Properties predicted by machine learning for materials that may not exist (not first-principles results)

[ML-HSE06] Si₂CO₅ (No. 26): estimated smallest direct gap = 6.66 eV
[ML-r2SCAN] SrLa2Sc2O7 (I4/mmm): estimated smallest direct gap = 4.00 eV
[ML-HSE06] MnGeWO₆ (No. 2): estimated smallest direct gap = 2.93 eV
[ML-r2SCAN] BeGa₂H₈ (No. 70): estimated smallest direct gap = 5.30 eV
[ML-r2SCAN] TlGa2AlF6 (P-1): estimated smallest direct gap = 3.25 eV
[ML-HSE06] Ba₃GeO (No. 70): estimated smallest direct gap = 0.46 eV
[ML-r2SCAN] RuBa₂O₃ (No. 186): estimated smallest direct gap = 0.94 eV
[ML-HSE06] AgTl₂LiTe₂ (No. 72): estimated smallest direct gap = 1.36 eV
[ML-HSE06] NbO(SbO4) (Cc): estimated smallest direct gap = 4.18 eV
[ML-r²SCANh] CsTaTeO6 (Imma): estimated smallest direct gap = 4.33 eV
[ML-r²SCAN+rVV10] RbTlIn2Br8 (I-4): estimated smallest direct gap = 3.59 eV
[ML-r2SCAN] GaCu₂LaO₂Se₂ (No. 99): estimated smallest direct gap = 0.64 eV
[ML-HSE06] C₂₂H₁₆Br₂O₈ (No. 2): estimated smallest direct gap = 3.12 eV
[ML-HSE06] PtPd₃Nb₄O₁₄ (No. 227): estimated smallest direct gap = 0.99 eV
[ML-r²SCAN+rVV10] RbLuMnTe3 (Cmcm): estimated smallest direct gap = 1.71 eV
[ML-r²SCAN+rVV10] Pa₂SrS₆ (No. 162): estimated smallest direct gap = 2.15 eV
[ML-r2SCAN] ZnBaMg₂S₄ (No. 31): estimated smallest direct gap = 3.18 eV
[ML-r²SCAN+rVV10] GaLaCs₂Br₆ (No. 14): estimated smallest direct gap = 3.36 eV
[ML-HSE06] Cd₂V₂RbK₃Br₁₂ (No. 44): estimated smallest direct gap = 3.02 eV
[ML-HSE06] K₄GeSe₄ (No. 4): estimated smallest direct gap = 2.96 eV
[ML-HSE06] WLaBaLiO₆ (No. 146): estimated smallest direct gap = 4.67 eV
[ML-HSE06] SrYbCo4O7 (Cc): estimated smallest direct gap = 2.09 eV
[ML-HSE06] NaDySe2 (R-3m) (remark: 4f levels left out): estimated smallest direct gap = 3.67 eV
[ML-r2SCAN] AlEu₃Sb₄ (No. 121): estimated smallest direct gap = 0.23 eV
[ML-HSE06] AlSrIO₆ (No. 163): estimated smallest direct gap = 5.15 eV
[ML-r²SCAN+rVV10] NaKTeS₂ (No. 36): estimated smallest direct gap = 1.22 eV
[ML-HSE06] CeSrO₃ (No. 62): estimated smallest direct gap = 4.19 eV
[ML-r²SCAN+rVV10] W₃Ca₃SeO₁₂ (No. 2): estimated smallest direct gap = 2.15 eV
[ML-HSE06] TiAl₂O₅ (No. 26): estimated smallest direct gap = 4.71 eV
[ML-r²SCAN+U] Ni₅Ti₉O₁₉ (No. 42): estimated smallest direct gap = 0.64 eV
[ML-HSE06] Cs2Rb3Na5Hf5Se15 (R3m): estimated smallest direct gap = 1.92 eV
[ML-HSE06] V2SnO4 (Fd-3m): estimated smallest direct gap = 1.33 eV